Surrogate-model predictions

{"formula": "cubic HoTe (100)/cubic GaN (100) junction", "xc": "ML-predicted r2SCAN+rVV10", "remark": "this method failed a lab check: work of separation", "work of separation [J/m²]": 2.7}
{"formula": "Fm-3m LaSb(100) on Fm-3m Pb(100)", "xc": "ML-predicted r2SCAN+rVV10", "work of separation [J/m²]": 0.8}
{"formula": "cubic Ca (110)/rhombohedral Sr2NBr (10-14) junction", "xc": "ML-predicted r2SCAN+rVV10", "remark": "this method failed a lab check: work of separation", "work of separation [J/m²]": 0.8}
{"formula": "V (110)–TaSi2 (11−21) (C40 type) interface", "xc": "ML-predicted r2SCAN+rVV10", "remark": "this method has passed no lab check, and failed one on pairs that react", "work of separation [J/m²]": 4.7}
{"formula": "Mg (0001)–AlPO4 (10−12) (berlinite type) interface", "xc": "ML-predicted r2SCAN+rVV10", "remark": "this method failed a lab check: a work of adhesion's change between two substrates", "work of separation [J/m²]": 0.7}
{"formula": "trigonal BaMg2P2 (10-11)/tetragonal ZrO2 (100) junction", "xc": "ML-predicted r2SCAN+rVV10", "work of separation [J/m²]": 1.1}
{"formula": "Pm-3m TmIn3(111) on P63/mmc AuSn(0001)", "xc": "ML-predicted r2SCAN+rVV10", "work of separation [J/m²]": 2}
{"formula": "TiO2 (100) [P42/mnm]/trigonal SrMg2N2 (10-11) junction", "xc": "ML-predicted r2SCAN+rVV10", "work of separation [J/m²]": 0.9}
{"formula": "rhombohedral PtCoO2 (01-12)/cubic V3Sb (110) junction", "xc": "ML-predicted r2SCAN+rVV10", "work of separation [J/m²]": 4.2}
{"formula": "orthorhombic PdSi (011)/cubic HfMo2 (110) junction", "xc": "ML-predicted r2SCAN+rVV10", "work of separation [J/m²]": 4.1}
{"formula": "hexagonal WN (0001)/cubic CoSb3 (110) junction", "xc": "ML-predicted r2SCAN+rVV10", "remark": "this method failed a lab check: work of separation", "work of separation [J/m²]": 3.3}
{"formula": "R-3c FeBO3(10-11) on P63/mmc BaNiO3(11-20)", "xc": "ML-predicted r2SCAN+rVV10", "work of separation [J/m²]": 1.2}
{"formula": "monoclinic HfSe3 (001)/rhombohedral AgScO2 (01-12) junction", "xc": "ML-predicted r2SCAN+rVV10", "work of separation [J/m²]": 0.4}
{"formula": "Ag (111)–BeAl2O4 (101) (olivine type) interface", "xc": "ML-predicted r2SCAN+rVV10", "remark": "this method failed a lab check: a work of adhesion's change between two substrates", "work of separation [J/m²]": 0.8}
{"formula": "Pnma CaTiO3(010) on Cm AlGa3N4(010) [wurtzite (11-20)]", "xc": "ML-predicted r2SCAN+rVV10", "work of separation [J/m²]": 2.6}
{"formula": "hexagonal PtSn (10-10)/tetragonal CaWO4 (101) junction", "xc": "ML-predicted r2SCAN+rVV10", "remark": "this method failed a lab check: work of separation", "work of separation [J/m²]": 0.5}
{"formula": "cubic La (100)/trigonal Mg4Nb2O9 (0001) junction", "xc": "ML-predicted r2SCAN+rVV10", "remark": "this method failed a lab check: work of separation", "work of separation [J/m²]": 1.3}
{"formula": "tetragonal TbPO4 (110)/orthorhombic SnS (100) junction", "xc": "ML-predicted r2SCAN+rVV10", "work of separation [J/m²]": 0.3}
{"formula": "cubic CaF2 (111)/rhombohedral AgInO2 (01-12) junction", "xc": "ML-predicted r2SCAN+rVV10", "work of separation [J/m²]": 0.7}
{"formula": "orthorhombic IrSi (101)/cubic TmTl (100) junction", "xc": "ML-predicted r2SCAN+rVV10", "work of separation [J/m²]": 3.6}
{"formula": "Sb (0001)–MoB2 (10−14) (rhombohedral MoB2 type) interface", "xc": "ML-predicted r2SCAN+rVV10", "remark": "this method has passed no lab check, and failed one on pairs that react", "work of separation [J/m²]": 1.2}
{"formula": "monoclinic MoTe2 (001)/trigonal Ge2As2Te5 (0001) junction", "xc": "ML-predicted r2SCAN+rVV10", "remark": "this method failed a lab check: work of separation", "work of separation [J/m²]": 0.3}
{"formula": "cubic Fe4N (100)/hexagonal Cr2AlC (0001) junction", "xc": "ML-predicted r2SCAN+rVV10", "work of separation [J/m²]": 5.5}
{"formula": "P21/m TaSe3(10-1) on P63/mmc Hf2S(0001)", "xc": "ML-predicted r2SCAN+rVV10", "work of separation [J/m²]": 3.1}
{"formula": "tetragonal CoPt (101)/hexagonal HfB2 (11-20) junction", "xc": "ML-predicted r2SCAN+rVV10", "work of separation [J/m²]": 3.9}
{"formula": "Y (0001)–ScB2 (10−11) (aluminium diboride type) interface", "xc": "ML-predicted r2SCAN+rVV10", "remark": "this method has passed no lab check, and failed one on pairs that react", "work of separation [J/m²]": 2.7}
{"formula": "cubic ScB12 (111)/cubic Cs (110) junction", "xc": "ML-predicted r2SCAN+rVV10", "work of separation [J/m²]": 1.5}
{"formula": "Pm-3m FeNi3(110) on Pnma ThSe2(101)", "xc": "ML-predicted r2SCAN+rVV10", "remark": "this method failed a lab check: work of separation", "work of separation [J/m²]": 2.2}
{"formula": "hexagonal NiSb (10-10)/tetragonal Nb5Si3 (100) junction", "xc": "ML-predicted r2SCAN+rVV10", "work of separation [J/m²]": 2.6}
{"formula": "P-6m2 LiPd(10-10) on R-3m NaYS2(0001)", "xc": "ML-predicted r2SCAN+rVV10", "remark": "this method failed a lab check: work of separation", "work of separation [J/m²]": 0.8}
{"formula": "tetragonal AlInP2 (112) [zincblende (110)]/cubic Cu3VSe4 (110) junction", "xc": "ML-predicted r2SCAN+rVV10", "work of separation [J/m²]": 1}
{"formula": "orthorhombic Ca3GeO (110)/trigonal AgScSe2 (0001) junction", "xc": "ML-predicted r2SCAN+rVV10", "work of separation [J/m²]": 2}